# Estimates from a network trained on simulations for known or invented materials (not simulated directly)

Compound & Space group & Theory & Result \\
\hline
MnO2 & Pbca & ML-r²SCAN & ε$_{inf}$ 10.2 \\
CuMg$_2$BS$_4$ & Pnma & ML-r²SCAN & ε$_{elec}$ from r2SCAN 5.39 \\
Rb3NaTh2S6 & C2/m & ML-r2SCANh & ε$_{inf}$ 4.03 \\
CsScTe$_2$ & R$\bar{3}$m & ML-r2SCAN and r2SCAN+rVV10 & ε$_{inf}$ 6.97 \\
RbNaYbSbO$_5$ & P4/nmm & ML-HSE & ε$_{inf}$ 3.05 \\
Na$_5$Mg$_6$Zn$_4$Al$_5$S$_{20}$ & Cm & ML-r²SCAN & ε$_{elec}$ from r2SCAN 3.99 \\
Tl$_5$Au$_{15}$F$_{28}$ & P4$_1$2$_1$2 & ML-HSE & ε$_{inf}$ 3.72 \\
Sr3HoRhO6 & R-3c & ML-HSE & ε$_{inf}$ 4.10 \\
CaBi$_2$O$_4$ & Imma & ML-HSE & ε$_{inf}$ 5.22 \\
LiAlP4O12 & P1 & ML-HSE & ε$_{inf}$ 2.39 \\
In2C4As2N2H16Se7 & C2/c & ML-r²SCAN & ε$_{elec}$ from r2SCAN 4.56 \\
Ba3MoOSe4 & Cm & ML-r²SCAN & ε$_{inf}$ 6.27 \\